Machine-learning estimates for materials that may not exist:

ML-r2SCAN meta-GGA run on ZnF2 in P4_2/mnm finished: G = 37 GPa
ML-r2SCAN meta-GGA run on La12YSn3 in Cm finished: predicted band gap Eg = 0.0 eV
ML-r2SCAN+rVV10 with HSE06 band edges run on CuCl(100) [F-43m] deposited on SrY2O4(100) [Pnma] finished: VBO (film relative to the substrate) = 1.5 eV
ML-r2SCAN meta-GGA run on SnCuGe2 in P4/nmm finished: predicted band gap Eg = 0.0 eV
ML-HSE06 on a learned potential's paths run on Ga2S3 in R-3c, S migration by the interstitial mechanism, path: the easiest finished: migration energy ΔEm = 0.5 eV
ML-r2SCAN meta-GGA run on AlV8Ni3PRh12 in C222 finished: ωp = 2.5 eV
ML-r2SCAN+rVV10 run on C2H8CaO6Sb2 in P2_1/m (remark: without LO-TO splitting) finished: highest phonon wavenumber at q = 0 (without LO–TO splitting) = 3775 cm⁻¹
ML-r2SCAN meta-GGA run on Pb2UTeO8 in P2_1/c finished: bulk modulus B0 = 79 GPa